{"formula": "monoclinic BaPt(AsO₄)₂", "sg": "C2/m, monoclinic", "xc": "ML-DFT-r2SCAN", "reflectivity below the band gap": 0.103}
{"formula": "Ba2ZnC6O6N6", "sg": "R-3", "xc": "ML-DFT-r2SCAN", "reflectivity below the band gap": 0.087}
{"formula": "rhombohedral BaPd₄O₈", "sg": "R-3m, rhombohedral", "xc": "ML-DFT-HSE06", "reflectivity below the band gap": 0.166}
{"formula": "orthorhombic LaAgO₃", "sg": "Pbcm, orthorhombic", "xc": "ML-DFT-HSE06", "reflectivity below the band gap": 0.155}
{"formula": "Co2CrGaO6", "sg": "R-3", "xc": "ML-DFT-HSE06", "reflectivity below the band gap": 0.158}
{"formula": "monoclinic Ca₃Nb₂O₈", "sg": "C2/m, monoclinic", "xc": "ML-DFT-HSE06", "reflectivity below the band gap": 0.085}
{"formula": "tetragonal HgCdS₂", "sg": "I-42d, tetragonal", "xc": "ML-DFT-r2SCAN", "reflectivity below the band gap": 0.212}
{"formula": "Ba8Zr2Pb3Se6F18", "sg": "P21", "xc": "ML-DFT-HSE06", "reflectivity below the band gap": 0.110}